These calculated values have been blurred a little, so none is exact.

The approximate r²SCAN data give the [0 0 1] migration barrier for In_i diffusion in tetragonal stannic oxide (SnO2) (P42/mnm, rutile, 3+ charge state) as about 0.08 eV.
Estimated E_mig within the (0 0 1) plane for O-vacancy-assisted migration of O-site F in tetragonal zirconium oxide (ZrO2) (P42/nmc, tetragonal, 1+ charge state) (remark: At the highest saddle the closed shell isn't the lowest electronic state) (approximate HSE): 2.32 eV.
The [0 0 1] migration barrier obtained with approximate r²SCAN for Ge migration by the interstitial mechanism in SiO2 (P3221, α-quartz, charge +2) is 0.04 eV.
For Si-vacancy-assisted migration of Si-site P in cubic silicon carbide (SiC) (F-43m, 3C, neutral charge state, unpaired electrons: 1), the three-dimensional migration energy expected from approximate r²SCAN is 4.90 eV.
Checked the approximate r²SCAN [1 0 0] migration barrier for C_i diffusion in monoclinic ordered Hf0.5Zr0.5O2 (Pc, ordered ferroelectric, 2- charge state) and got about 1.34 eV.
Estimated [0 1 0] migration barrier for Si_i diffusion in orthorhombic yttrium trifluoride (YF3) (Pnma, orthorhombic, neutral charge state) (approximate r²SCAN): about 0.40 eV.
With approximate r²SCAN, the [0 0 1] migration barrier for Si_i diffusion in tetragonal germanium oxide (GeO2) (P42/mnm, rutile, 2+ charge state) (remark: At the lowest form or the saddle a carrier is only weakly bound, and spreads over much of the supercell) is 1.74 eV.
For a system consisting of Al-vacancy-assisted migration of Al-site Fe in rhombohedral aluminium oxide (Al2O3) (R-3c, corundum, 3- charge state, unpaired electrons: 5) (remark: 1 of the search's elastic bands or relaxations gave no result, which could hide a lower path), the approximate HSE three-dimensional migration energy is 2.45 eV.
Property: three-dimensional migration energy; system: O_i diffusion in cubic tungsten (W) (Im-3m, bcc); approximate r²SCAN value: 0.05 eV.
With approximate r²SCAN, the three-dimensional migration energy for Sn_i diffusion in cubic ordered Si0.5Ge0.5 (F-43m, ordered zinc-blende, 2+ charge state) (remark: In r2SCAN, at the highest saddle, a mostly empty level lies below the host's valence edge, so the defect may not quite hold this charge there; At the highest saddle the closed shell isn't the lowest electronic state) is about 1.6 eV.
When Sn_i diffusion in cubic yttrium(III) oxide (Y2O3) (Ia-3, bixbyite, 4+ charge state) is treated with approximate HSE, the three-dimensional migration energy is 1.59 eV.
The short answer is that the approximate r²SCAN three-dimensional migration energy for Au_i diffusion in cubic scandium(III) oxide (Sc2O3) (Ia-3, bixbyite, 1+ charge state) is about 1.33 eV.
Within the approximate r²SCAN approximation, the [0 1 0] migration barrier for B_i diffusion in monoclinic IGZO (InGaZnO4) (P2/m, ordered crystalline, 3+ charge state) takes the value about 1.5 eV.
